Machine-learning estimates, not calculations

Formula	Functional	Remark	W_sep [J/m^2]
magnesium hydride (110) [P4₂/mnm] with a ruthenium dioxide (100) [P4₂/mnm] overlayer	surrogate r2SCAN+rVV10	this method failed a lab check: work of separation	2.3
P-3m1 MgI2(0001) on Fm-3m Rb2PbCl6(111)	surrogate r2SCAN+rVV10	-	0.2
cadmium telluride (110) [F-43m] with a lanthanum(111) [Fm-3m] overlayer	surrogate r2SCAN+rVV10	this method failed a lab check: work of separation	1.7
Fm-3m ScN(100) on P21/c La2SiO5(010)	surrogate r2SCAN+rVV10	-	0.9
calcium oxide (100) [Fm-3m] with a tantalum diantimonide (10-1) [C2/m] overlayer	surrogate r2SCAN+rVV10	this method failed a lab check: work of separation	0.5
Fm-3m SrS(100) on Pnma SrHfO3(010)	surrogate r2SCAN+rVV10	-	1.8
gadolinium tantalate (010) [P2/c] with a praseodymium oxytelluride (101) [I4/mmm] overlayer	surrogate r2SCAN+rVV10	-	0.7
zinc sulfide (100) [F-43m] with a ScNi₂(100) [Fd-3m] overlayer	surrogate r2SCAN+rVV10	this method failed a lab check: work of separation	2.1
C2/c SrGa4O7(100) on P42/mnm SnO2(101)	surrogate r2SCAN+rVV10	-	2.2
Hf₂Ge(112) [I4/mcm] with a ruthenium dioxide (101) [P4₂/mnm] overlayer	surrogate r2SCAN+rVV10	-	5.1
P63/mmc La(0001) on P63/mmc Tc(0001)	surrogate r2SCAN+rVV10	-	3.3
Ir₃Ge₇(110) [Im-3m] with a cobalt aluminide (110) [Pm-3m] overlayer	surrogate r2SCAN+rVV10	-	3.2
Nb₄AlC₃(0001) [P6₃/mmc] with a LaCu₂(10-11) [P6/mmm] overlayer	surrogate r2SCAN+rVV10	-	3
cesium bromide (100) [Pm-3m] with an aluminum(110) [Fm-3m] overlayer	surrogate r2SCAN+rVV10	this method failed a lab check: work of separation	0.3
scandium(0001)/scheelite-type calcium molybdate (001) interface	surrogate r2SCAN+rVV10	this method failed a lab check: a work of adhesion's change between two substrates	3.3
PmPo(100) [Fm-3m] with a tantalum diboride (10-12) [P6/mmm] overlayer	surrogate r2SCAN+rVV10	-	2.3